Machine-learning estimates, not calculations

formula, theory, remark, work of separation [J/m^2]
Fm-3m LaS(100)/R32 Ni3Se2(01-12) interface, surrogate r²SCAN+rVV10, -, 1.27
Al(001)/NbC(110) (rock salt type), surrogate r²SCAN+rVV10, "this method has passed no lab check, and failed one on pairs that react", 3.35